These calculated values have been blurred a little, so none is exact

| Compound | Space group | System | Functional | Remark | Result |
|---|---|---|---|---|---|
| wurtzite BeO | P63mc | extra, interstitial H atom paired with a H atom at an interstitial site | approximate HSE06 | - | binding energy of the complex formed via H_i(-1) + H_i(-1) → H_i–H_i(-2) 0.05 eV |
| baddeleyite (ZrO2) | - | Al_Zr substitutional defect with the Ge-on-Zr substitution as its nearest neighbour | approximate HSE06 | - | binding energy (attraction positive) for Al_Zr(-1) + Ge_Zr(-2) → Al_Zr–Ge_Zr(-3) -0.06 eV |
| alpha-quartz SiO2 | P3221 | nearest-neighbour configuration of a single F interstitial and Mg on the Si sublattice | approximate HSE06 | Mg_Si–F_i(0) can rearrange into a lower defect; Mg_Si–F_i can rearrange into a lower defect; the host may rearrange around Mg_Si(0); F_i can rearrange into a lower defect | binding energy associated with Mg_Si(0) + F_i(0) → Mg_Si–F_i(0) 1.29 eV |
| α-Al2O3 | - | one H atom in an interstitial position in the first coordination shell of H at an interstitial site | approximate HSE06 | - | association energy for H_i(-1) + H_i(+1) → H_i–H_i(0) 3.36 eV |
| rutile SnO2 | P42/mnm | V_Sn defect with one Ta atom in place of a host Sn atom as its nearest neighbour | approximate HSE06 | Ta_Sn–v_Sn can rearrange into a lower defect; v_Sn can rearrange into a lower defect | binding energy (positive if they attract) (Ta_Sn(+1) + v_Sn(-3) → Ta_Sn–v_Sn(-2)) 3.02 eV |
| wurtzite AlN | - | nearest-neighbour pair of the B_Al substitutional defect and the N interstitial | approximate HSE06 | - | stabilization energy of the pair in B_Al(0) + N_i(+1) → B_Al–N_i(+1) 0.93 eV |
| diamond-cubic Ge | Fd-3m | C in place of one Ge atom next to an In atom occupying a Ge site | approximate HSE06 | - | charge-neutral pair binding energy 0.61 eV |
| α-quartz GeO2 | - | vacancy of Ge next to interstitial H | approximate HSE06 | v_Ge–H_i can rearrange into a lower defect; v_Ge can rearrange into a lower defect | E_B (neutral) 4.77 eV |
| hafnon, HfSiO4 | - | O vacancy paired with the O vacancy | approximate HSE06 | - | binding energy (attraction positive) for v_O(0) + v_O(0) → v_O–v_O(0) 0.42 eV |
| zinc-blende GaAs | - | nearest-neighbour configuration of Ga occupying one As site and Be on the Ga sublattice | approximate HSE06 | - | neutral complex dissociation energy 0.42 eV |
| bixbyite In2O3 | - | single In vacancy directly beside substitutional Zn on the In site | approximate HSE06 | the host may rearrange around Zn_In–v_In(0); the host may rearrange around v_In(+1) | fixed-charge binding energy for Zn_In(-1) + v_In(+1) → Zn_In–v_In(0) 1.36 eV |
| wurtzite GaN | - | O_N substitutional defect in the first coordination shell of Al at a site normally held by Ga | approximate HSE06 | - | pair binding energy for a Fermi level at mid-gap 0.01 eV |
| cubic Sc2O3 | - | N on O's site next to interstitial H | approximate HSE06 | - | binding energy of the neutral pair 4.43 eV |
| BN | F-43m | vacant N site beside O substituting for N | approximate HSE06 | O_N–v_N can rearrange into a lower defect; v_N can rearrange into a lower defect | pair binding energy (O_N(+1) + v_N(-1) → O_N–v_N(0)) 2.35 eV |
| ZnTe | F-43m | Cl_Te-N_Te pair | approximate HSE06 | - | neutral-state association energy 2.91 eV |
| rhombohedral LaAlO3 | - | Ca atom occupying a La site next to F substituting for O | approximate HSE06 | - | binding energy in the neutral charge state 5.22 eV |
| monoclinic HfO2 | - | complex of a V_Hf vacancy and a H_i interstitial | approximate HSE06 | the host may rearrange around v_Hf(-2) | binding energy of the pair in charge state -1 2.2 eV |
| wurtzite ZnO | P63mc | Al substituting for Zn with one Li atom in place of a host Zn atom as its nearest neighbour | approximate HSE06 | a level of Li_Zn(0) may be missing; Li_Zn probably holds its hole too weakly here | charge-neutral pair binding energy 2.27 eV |
| zinc-blende ZnS | F-43m | Ag on Zn's site next to Na on Zn's site | approximate HSE06 | - | association energy for Ag_Zn(0) + Na_Zn(-1) → Ag_Zn–Na_Zn(-1) 0.14 eV |
| litharge-type SnO | - | Ga on Sn's site next to Ga on Sn's site | approximate HSE06 | - | binding energy (positive if they attract) (Fermi level at mid-gap) 0.24 eV |
| crystalline InGaZnO4, with Ga and Zn ordered in rows | - | substitutional Al on the Ga site as a nearest neighbour of a vacancy left by a missing Ga atom | approximate HSE06 | the host may rearrange around Al_Ga–v_Ga(0); Al_Ga–v_Ga can rearrange into a lower defect; the host may rearrange around v_Ga(0); v_Ga can rearrange into a lower defect | charge-conserving binding energy for Al_Ga(0) + v_Ga(0) → Al_Ga–v_Ga(0) -0.36 eV |
| β-Si3N4 | - | C_Si-V_N pair | approximate HSE06 | C_Si–v_N can rearrange into a lower defect | stabilization energy of the pair in C_Si(-1) + v_N(-1) → C_Si–v_N(-2) 2.47 eV |
| cubic Y2O3 | - | nearest-neighbor pair of a silicon atom occupying an yttrium site and fluorine in place of one oxygen atom | approximate HSE06 | - | binding energy of the pair in charge state 0 0.75 eV |
| β-Ga2O3 | C2/m | Hf_Ga substitutional defect as a nearest neighbour of Si occupying one Ga site | approximate HSE06 | - | binding energy (positive if they attract) (between neutral defects) -0.21 eV |